Estimated by a model fitted to DFT

Task: estimate the ML-DFT-HSE06 result for a Te–Al defect pair (Te_S–Al_Mo) in molybdenite (MoS2) (space group P6_3/mmc, #194).
Answer: complex binding energy (Al_Mo^- + Te_S^0 -> (Al_Mo-Te_S)^-, energy cost of separating the pair) 0.38 eV

Task: estimate the estimated DFT-HSE06 result for an Y–In defect pair (Y_Al–In_Al) in 2H-AlN.
Answer: complex binding energy (In_Al^0 + Y_Al^+ -> (In_Al-Y_Al)^+, energy cost of separating the pair) -0.07 eV

Task: estimate the surrogate DFT-HSE06 result for C on Zr's site next to Ti on Zr's site in HfZrO4 (space group Pc) (an ordered alloy).
Answer: complex binding energy (C_Zr^2+ + Ti_Zr^0 -> (C_Zr-Ti_Zr)^2+, energy cost of separating the pair) 0.57 eV

Q: What does surrogate DFT-HSE06 give for P on Ge's site next to interstitial K in zinc-blende SiGe (space group F-43m) (an ordered alloy)?
A: The complex binding energy (P_Ge^+ + K_i^+ + 2 e⁻ -> (P_Ge-K_i)^0, energy cost of separating the pair) is 0.27 eV.

Task: estimate the ML-DFT-HSE06 result for a N–Li defect pair (N_i–Li_i) in alpha-GaN.
Answer: complex binding energy (Li_i^+ + N_i^- -> (Li_i-N_i)^0, energy cost of separating the pair) 1.4 eV

Task: estimate the ML-estimated DFT-HSE06 result for Fe on Si's site next to a vacancy of Si in β-Si3N4 (space group P63/m).
Answer: complex binding energy (Fe_Si^- + V_Si^3- -> (Fe_Si-V_Si)^4-, energy cost of separating the pair) -0.63 eV

Task: estimate the ML-DFT-HSE06 result for a Sb–Br defect pair (Sb_Cd–Br_Te) in zinc-blende CdTe.
Answer: complex binding energy (Br_Te^+ + Sb_Cd^+ -> (Br_Te-Sb_Cd)^2+, energy cost of separating the pair) -0.08 eV

Q: What does ML-estimated DFT-HSE06 give for a F–S defect pair (F_i–S_C) in C (space group Fd-3m, #227)?
A: The complex binding energy (neutral defects, energy cost of separating the pair) is 5.6 eV.

Q: What does estimated DFT-HSE06 give for K on Si's site next to Zr on Si's site in α-quartz SiO2 (space group P3221)?
A: The complex binding energy (neutral defects, energy cost of separating the pair) is 1.05 eV.

Q: What does estimated DFT-HSE06 give for a Co–Y defect pair (Co_i–Y_Hf) in ferroelectric orthorhombic HfO2?
A: The complex binding energy (neutral defects, energy cost of separating the pair) is 4.17 eV.

Task: estimate the ML-predicted DFT-HSE06 result for interstitial F next to interstitial N in hexagonal La2O3 (space group P-3m1).
Answer: complex binding energy (neutral defects, energy cost of separating the pair) 2.09 eV

Task: estimate the ML-estimated DFT-HSE06 result for a Fe–P defect pair (Fe_i–P_C) in 4H-SiC.
Answer: complex binding energy (p-type limit, EF = Ev, energy cost of separating the pair) -0.88 eV

Task: estimate the ML-predicted DFT-HSE06 result for a Ge–B defect pair (Ge_Ti–B_Sr) in tetragonal SrTiO3.
Answer: complex binding energy (neutral defects, energy cost of separating the pair) -0.05 eV

Q: What does estimated DFT-HSE06 give for a H–Te defect pair (H_i–Te_Ge) in Ge-I?
A: The complex binding energy (neutral defects, energy cost of separating the pair) is 1.82 eV.

Q: What does estimated DFT-HSE06 give for an In–Al defect pair (In_O–Al_Ga) in InGaZnO4 (space group P2/m, #10) (ordered alloy)?
A: The complex binding energy (Al_Ga^0 + In_O^- -> (Al_Ga-In_O)^-, energy cost of separating the pair) is 0.03 eV.

Task: estimate the estimated DFT-HSE06 result for a Mo–Cl defect pair (Mo_Y–Cl_O) in cubic Y2O3.
Answer: complex binding energy (Cl_O^+ + Mo_Y^+ -> (Cl_O-Mo_Y)^2+, energy cost of separating the pair) 0.3 eV

Task: estimate the surrogate DFT-HSE06 result for a Zr–Cd defect pair (Zr_La–Cd_Al) in rhombohedral LaAlO3.
Answer: complex binding energy (Cd_Al^+ + Zr_La^+ -> (Cd_Al-Zr_La)^2+, energy cost of separating the pair) 0.34 eV

Task: estimate the ML-DFT-HSE06 result for I on O's site next to interstitial Cu in α-Al2O3 (space group R-3c).
Answer: complex binding energy (neutral defects, energy cost of separating the pair) 2.42 eV

Q: What does estimated DFT-HSE06 give for a Hf–Cl defect pair (Hf_Zr–Cl_O) in monoclinic ZrO2?
A: The complex binding energy (Cl_O^- + Hf_Zr^0 -> (Cl_O-Hf_Zr)^-, energy cost of separating the pair) is 0.16 eV.

Task: estimate the surrogate DFT-HSE06 result for a Be–Al defect pair (Be_Ga–Al_In) in CuAu-type In0.5Ga0.5As (ordered alloy).
Answer: complex binding energy (n-type limit, EF = Ec, energy cost of separating the pair) -0.06 eV

Q: What does ML-DFT-HSE06 give for a Co–C defect pair (Co_i–C_O) in cubic Sc2O3 (space group Ia-3, #206)?
A: The complex binding energy (C_O^6+ + Co_i^2+ -> (C_O-Co_i)^8+, energy cost of separating the pair) is -2.32 eV.

Task: estimate the ML-DFT-HSE06 result for As on Ga's site next to Y on Ga's site in beta-Ga2O3 (space group C2/m).
Answer: complex binding energy (neutral defects, energy cost of separating the pair) 0.17 eV

Task: estimate the ML-predicted DFT-HSE06 result for a Ni–Cr defect pair (Ni_i–Cr_i) in Si-I.
Answer: complex binding energy (Cr_i^+ + Ni_i^0 -> (Cr_i-Ni_i)^+, energy cost of separating the pair) 0.22 eV

Q: What does ML-estimated DFT-HSE06 give for a N–La defect pair (N_Se–La_W) in 2H-WSe2 (space group P6_3/mmc, #194)?
A: The complex binding energy (La_W^- + N_Se^0 -> (La_W-N_Se)^-, energy cost of separating the pair) is 0.72 eV.